# Values estimated by a neural network for materials that may not exist (not calculations)

When an a-GaSmO3/GaN gate stack is calculated with ML-r2SCAN with hybrid band edges (remark: a learned potential made the glass; this method failed a lab check; 4f levels left out), the Ec(GaSmO3) - Ec(GaN) is 1.03 eV. We ran ML-r2SCAN with hybrid band edges on an a-Ca0.9Mg0.1O/InP gate stack (remark: a learned potential made the glass; this method failed a lab check) and found that its Ec(Ca0.9Mg0.1O1) - Ec(InP) is 2.02 eV. We ran ML-r2SCAN with hybrid band edges on an a-Ta0.6Si0.4O2.3/GaAs gate stack (remark: a learned potential made the glass; this method failed a lab check) and found that its Ec(Ta0.6Si0.4O2.3) - Ec(GaAs) is 1.48 eV. We ran ML-r2SCAN with hybrid band edges on an a-Pr0.7P0.3O1.5/ML MoTe2 gate stack (remark: a learned potential made the glass; this method failed a lab check; 4f levels left out) and found that its Ec(Pr0.7P0.3O1.5) - Ec(MoTe2) is 3.09 eV. When amorphous B0.8Nd0.2O1.5 on monolayer WSe2 is calculated with ML-r2SCAN with hybrid band edges (remark: a learned potential made the glass; this method failed a lab check; 4f levels left out), the Ec(B0.8Nd0.2O1.5) - Ec(WSe2) is 2.47 eV. When an a-Ti0.9Sc0.1O1.95/ML WSe2 gate stack is calculated with ML-r2SCAN with hybrid band edges (remark: a learned potential made the glass; this method failed a lab check), the Ec(Ti0.9Sc0.1O1.95) - Ec(WSe2) is -0.28 eV. When an a-ZrTiO4/SiGe gate stack is calculated with ML-r2SCAN with hybrid band edges (remark: a learned potential made the glass; this method failed a lab check), the Ec(ZrTiO4) - Ec(SiGe) is 0.83 eV. We ran ML-r2SCAN with hybrid band edges on amorphous Sn0.8Dy0.2O1.63P0.18 on GaN (remark: a learned potential made the glass; this method failed a lab check; 4f levels left out) and found that its Ec(Sn0.8Dy0.2O1.63P0.18) - Ec(GaN) is 0.13 eV. We ran ML-r2SCAN with hybrid band edges on amorphous Si0.9Nb0.1O2.05 on Ge (remark: a learned potential made the glass; this method failed a lab check) and found that its Ec(Si0.9Nb0.1O2.05) - Ec(Ge) is 3.29 eV. When amorphous Co2Hf2O7 on GaP is calculated with ML-r2SCAN with hybrid band edges (remark: a learned potential made the glass; this method failed a lab check), the Ec(Co2Hf2O7) - Ec(GaP) is 0.85 eV. We ran ML-r2SCAN with hybrid band edges on an a-B2O3/GaP gate stack (remark: a learned potential made the glass; this method failed a lab check) and found that its Ec(B2O3) - Ec(GaP) is 3.85 eV. We ran ML-r2SCAN with hybrid band edges on an a-AlNbO4/Ge gate stack (remark: a learned potential made the glass; this method failed a lab check) and found that its Ec(AlNbO4) - Ec(Ge) is 1.58 eV. When amorphous Hf0.7Sm0.3O1.85 on 4H-SiC is calculated with ML-r2SCAN with hybrid band edges (remark: a learned potential made the glass; this method failed a lab check; 4f levels left out), the Ec(Hf0.7Sm0.3O1.85) - Ec(4H-SiC) is 0.61 eV. When amorphous Ta2Ti2O9 on Si is calculated with ML-r2SCAN with hybrid band edges (remark: a learned potential made the glass; this method failed a lab check), the Ec(Ta2Ti2O9) - Ec(Si) is 0.33 eV. When an a-Sc0.8Si0.2O1.16N0.29/4H-SiC gate stack is calculated with ML-r2SCAN with hybrid band edges (remark: a learned potential made the glass; this method failed a lab check), the Ec(Sc0.8Si0.2O1.16N0.29) - Ec(4H-SiC) is 0.78 eV. We ran ML-r2SCAN with hybrid band edges on an a-BeO1.29Si0.14/GaN gate stack (remark: a learned potential made the glass; this method failed a lab check) and found that its Ec(Be1O1.29Si0.14) - Ec(GaN) is 3.30 eV.